Crystal & Symmetry & System & Theory & Remark & Result \\
\hline
CdGe4Te4Se & P3m1 & - & ML-r2SCAN & - & average electron effective mass 0.26 m_0 \\
Pd$_{2}$Se$_{3}$ & Pmm2 & (110)-oriented surface & ML-r2SCAN & - & ΔE_H* (r2SCAN) -0.1 eV \\
LaGa2N3 & Cmc21 & - & ML-r2SCAN+rVV10 & - & Tr(κ$_{L}$)/3 of the isotopically pure material at 300 K (BTE, r2SCAN functional) 9 W/(m K) \\
GaN(10$\bar{1}$0)–Ag$_{3}$Sb interface & - & - & ML-r2SCAN with HSE06 band edges & this method failed a lab check & electron injection barrier 1.3 eV \\
ZnTi$_{6}$N$_{4}$ & R$\bar{3}$m & (0001)-oriented surface & ML-r2SCAN & - & workfunction 4.5 eV \\
La$_{5}$Mg$_{4}$In & P4/mmm & - & ML-r2SCAN & - & bulk modulus B$_{0}$ 37 GPa \\
amorphous As$_{42}$Ge$_{35}$Te$_{23}$ & - & - & ML-r2SCAN+rVV10 & a learned potential made the glass & ΔE$_{form}$ 0.1 eV/atom \\
Bi & R$\bar{3}$m & Nb as a dilute alloying solute & ML-r2SCAN+rVV10 & - & enthalpy of solution from the pure element 2.6 eV \\
La$_{2}$MnCo$_{3}$Ir$_{12}$Au$_{3}$ & P4/mmm & - & ML-r2SCAN & - & plasma frequency ω$_{p}$ 3.3 eV \\
In$_{x}$Al$_{1-x}$N (x = 0.25)/In$_{0.125}$Al$_{0.5625}$Ga$_{0.3125}$N interface grown on GaN(0001) & - & - & ML-HSE06 + SOC & this method failed a lab check & E$_{c}$(In$_{0.125}$Al$_{0.5625}$Ga$_{0.3125}$N) - E$_{c}$(In$_{0.25}$Al$_{0.75}$N) 0.2 eV \\
amorphous Si$_{0.75}$B$_{0.25}$O$_{x}$N$_{y}$ (N/(N+O) = 0.77) & - & - & ML-r2SCAN+rVV10 & a learned potential made the glass & dens. 2.8 g/cm³ \\
FeCuBr3F & Pna21 & - & ML-r2SCAN+U+rVV10 & - & predicted VBM–CBM gap 0.9 eV \\